{"formula": "a-SiYBON (20.5 at.% Si, 11.1 at.% Y, 7.9 at.% B, 42.3 at.% O and 18.1 at.% N)", "xc": "ML-r2SCAN+rVV10", "remark": "a learned potential made the glass", "density [g/cm³]": 3.4}
{"formula": "tetragonal GaTaTe", "sg": "P4/nmm, #129", "case": "(112)-oriented surface", "xc": "ML-r2SCAN meta-GGA", "work function [eV]": 4.4}
{"formula": "titanium aluminide (101) in contact with osmium dioxide (110) (rutile structure)", "xc": "ML-r2SCAN+rVV10", "remark": "this method failed a lab check", "work of separation [J/m²]": 4.6}
{"formula": "triclinic W3O5", "sg": "P-1, #2", "xc": "ML-r2SCAN+U", "energy of formation [eV per atom]": -1.8}
{"formula": "orthorhombic TlTiVSe3", "sg": "Fmmm, #69", "xc": "ML-HSE06 hybrid DFT", "predicted band gap [eV]": 0.1}
{"formula": "orthorhombic MgNi2TeO6", "sg": "Pnnm, #58", "xc": "ML-r2SCAN+U", "mean electron mass [electron masses]": 0.4}
{"formula": "amorphous Ta72Bi20Co8 oxide", "xc": "ML-r2SCAN meta-GGA", "remark": "a learned potential made the glass", "static dielectric constant": 21}
{"formula": "monoclinic Cs2Sb4S7", "sg": "C2/c, #15", "case": "Sr replacing Cs", "xc": "ML-HSE06 hybrid DFT", "remark": "further charges may be stable", "transition level above valence band (+1/0) [eV]": 2.0}
{"formula": "orthorhombic CsLuFeS3", "sg": "Cmcm, #63", "case": "S vacancy", "xc": "ML-DD-RSH-CAM", "remark": "further charges may be stable", "transition level above valence band (+1/0) [eV]": 1.6}
{"formula": "a-HfLaSiON (13 at.% Hf, 12.6 at.% La, 10.5 at.% Si, 60.1 at.% O and 3.8 at.% N)", "xc": "ML-r2SCAN+rVV10", "remark": "a learned potential made the glass", "Young's modulus [GPa]": 97}
{"formula": "crystalline Hf3PdC4/a-HfO2 stack, with 4.5 interfacial O atoms per nm²", "xc": "ML-r2SCAN meta-GGA", "remark": "a learned potential made the glass", "unrelaxed work of separation [J/m²]": 3.5}
{"formula": "LaMg3(111)/gallium antimonide (100)", "xc": "ML-r2SCAN+rVV10", "remark": "this method failed a lab check", "work of separation [J/m²]": 2.1}
{"formula": "a-Se-Ge-Sb-Ag (30 at.% Ge, 19 at.% Sb and 5 at.% Ag, balance Se)", "xc": "ML-r2SCAN with HSE06's shift", "remark": "a learned potential made the glass; this method failed a lab check", "predicted Tauc gap [eV]": 0.7}
{"formula": "monolayer Bi2Se3 on Ru(0001)", "xc": "ML-r2SCAN+rVV10", "unrelaxed work of separation [J/m²]": 2.1}
{"formula": "monoclinic Si3B10C", "sg": "Cm, #8", "case": "(010)-oriented surface", "xc": "ML-r2SCAN meta-GGA", "ionization potential [eV]": 5.1}
{"formula": "amorphous Se80Hf14In6 oxide", "xc": "ML-r2SCAN with HSE06's shift", "remark": "a learned potential made the glass; this method failed a lab check", "predicted Tauc gap [eV]": 4.5}
{"formula": "tetragonal Rh2Ge3", "sg": "P-4c2, #116", "xc": "ML-r2SCAN meta-GGA", "predicted band gap [eV]": 0.0}
{"formula": "monoclinic Sc3HfNi4O13N", "sg": "C2/m, #12", "xc": "ML-r2SCAN meta-GGA", "predicted band gap [eV]": 1.4}
{"formula": "hexagonal Ta5N6", "sg": "P63/mcm, #193", "case": "(11-20)-oriented surface", "xc": "ML-DFT (PBEsol)", "work function [eV]": 3.9}
{"formula": "K0.5Na0.5NbO3/Ba0.5Sr0.5Hf0.25Ti0.75O3 on Sr0.5Pb0.5HfO3(001)", "xc": "an ML model of a dielectric-dependent hybrid with spin–orbit coupling", "remark": "this method failed a lab check", "hole barrier from the first layer into the second [eV]": 0.1}
{"formula": "a-Se-As-Ge-Zn (27 at.% As, 19 at.% Ge and 7 at.% Zn, balance Se)", "xc": "ML-r2SCAN+rVV10", "remark": "a learned potential made the glass", "Young's modulus [GPa]": 23}
{"formula": "monoclinic VW23Rh48", "sg": "Pm, #6", "xc": "ML-r2SCAN meta-GGA", "plasma frequency [eV]": 3.3}
{"formula": "BaAl2GeS6", "sg": "P1", "xc": "ML-r2SCANh", "electronic permittivity": 4.7}
{"formula": "CaPb3–indium arsenide (100) interface", "xc": "ML-r2SCAN with HSE06 band edges", "remark": "this method failed a lab check", "electron barrier [eV]": -0.7}
{"formula": "monoclinic Pb(NH3)2Cl2", "sg": "P2/m, #10", "xc": "ML-r2SCAN+rVV10", "predicted band gap [eV]": 3.6}
{"formula": "YP5", "sg": "P21/m", "case": "(10-2) surface", "xc": "an ML model of the study of adsorption in HSE06 (starting from r2SCAN's structures)", "adsorption energy of CO by HSE06 [eV]": -0.5}
{"formula": "NbZn3–diamond(111) interface", "xc": "ML-r2SCAN with HSE06 band edges", "remark": "this method failed a lab check", "electron barrier [eV]": 4.1}
{"formula": "monoclinic La2Mg3(AsS4)3", "sg": "C2/c, #15", "xc": "ML-r2SCAN meta-GGA", "hole mass [m_e]": 6}
{"formula": "rhombohedral VMo31O48", "sg": "R3, #146", "xc": "ML-r2SCAN+U and HSE06", "electronic permittivity": 6.4}
{"formula": "largely disordered Pb3Ru/a-Al2O3 stack, with 4.5 interfacial O atoms per nm²", "xc": "ML-r2SCAN meta-GGA", "remark": "a learned potential made the glass; this method failed a lab check", "effective work function [eV]": 4.6}
{"formula": "tetragonal Nb6MoCo", "sg": "I4/mmm, #139", "xc": "ML-DFT (PBEsol)", "bulk modulus [GPa]": 199}
{"formula": "orthorhombic Ni4ZnGa3", "sg": "Cmmm, #65", "xc": "ML-r2SCAN meta-GGA", "shear modulus [GPa]": 55}